# ML estimates for real and hypothetical materials

Cu3Zr on top of a-Al2O3
functional: ML-r2SCAN
remark: a learned potential made the glass
rigid work of separation: 1.86 J/m2

InSn2Bi [R3m]
functional: ML-r2SCAN+rVV10
unscreened plasma frequency: 7.51 eV